# Surrogate-model predictions for known or invented materials (not calculations)

Q: What does ML-r2SCAN meta-GGA give for the (10-11) facet of hexagonal GaHf6Sb4 [P6_3/mmc, no. 194]?
A: The electron work function is 3.9 eV.

Task: estimate the ML-r2SCAN+rVV10 result for Pb3Te2S10 [C2/m].
Answer: bulk elastic modulus 29 GPa

Task: estimate the ML-r2SCAN+rVV10 result for the (010) facet of monoclinic ScInTeSe2 [Cc, no. 9].
Answer: ionization potential (IP) 5.8 eV

Task: estimate the ML-HSE06 hybrid DFT result for the (100) surface of Si2S7 [P21/c] (from the bulk band edges).
Answer: ionization potential (IP) 6.7 eV

Task: estimate the ML-r2SCAN meta-GGA result for alumina covered by crystalline Hf3ZrC4 (remark: a learned potential made the glass; this method failed a lab check).
Answer: EWF 4.6 eV

Q: What does ML-r2SCAN meta-GGA give for alumina covered by Ba3Sn (remark: a learned potential made the glass)?
A: The unrelaxed W_sep is 2.2 J/m².

Task: estimate the ML-r2SCAN+rVV10 result for cubic Cs2KAsF6 [Fm-3m, no. 225].
Answer: E_f -2.7 eV/atom

Task: estimate the ML-r2SCAN meta-GGA result for Si-Zr-O-N glass (cation ratio Si:Zr = 56:44, N/(N+O) = 0.07) (remark: a learned potential made the glass).
Answer: static relative permittivity 10

Task: estimate the ML-r2SCAN with hybrid band edges result for a Mg0.9La0.1O0.64N0.27 gate dielectric on InAlAs2 (remark: a learned potential made the glass; this method failed a lab check).
Answer: conduction band offset (CBO, barrier for electrons) 0.7 eV

Q: What does ML-DD-RSH-CAM give for substitutional lanthanum on the calcium site in triclinic Ca2TiSnSi2O10 [P-1, no. 2] (remark: further charges may be stable)?
A: The (+/0) defect level above the top of the valence band is 4.8 eV.

Task: estimate the ML-HSE06 hybrid DFT result for monoclinic Na2PbO3 (sodium plumbate) [C2/m, no. 12].
Answer: clamped-ion dielectric permittivity ε(∞) 3.8

Q: What does ML-r2SCAN+D3 give for amorphous Pt14Ge8Sb5Te42S31 (remark: a learned potential made the glass)?
A: The per-atom formation energy is -0.2 eV/atom.